La3Al6Mo11Pt in Ibam was studied in ML-r2SCAN, where its modulus of rigidity (G) equals 60 GPa.
In0.875Al0.125P0.625Sb0.375/Al0.9375Ga0.0625As0.3125Sb0.6875 on InAs(110) was studied in ML-HSE06+SOC (remark: this method failed a lab check), where its valence band discontinuity ΔE$_{v}$ (positive if higher in In$_{0.875}$Al$_{0.125}$P$_{0.625}$Sb$_{0.375}$) equals 0.0 eV.
Within ML-r2SCAN, the Mo$_{2}$B/Si(111) interface, with W segregation is found to have an interface energy per unit area of 1.2 J/m2.
Within ML-r2SCAN+rVV10 with HSE06 band edges, a Fe(110) coating on Si$_{3}$N$_{4}$(0001) (α-silicon nitride type) is found to have an n-type SBH of 3.7 eV.